Approximate values from a learned model for real and hypothetical materials:

ML-r2SCAN+rVV10 run on rhombohedral GaF3(01-12) with a triclinic Ca2V2O7(001) overlayer, lattice match 2 (remark: this method failed a lab check) finished: work of separation = 1.2 J m-2
ML-r2SCAN+rVV10 run on AlTiSiON glass (19.8 at.% Al, 13.2 at.% Ti, 8.3 at.% Si, 30.5 at.% O and 28.2 at.% N) (remark: a learned potential made the glass) finished: volumetric mass density = 3.4 g/cm³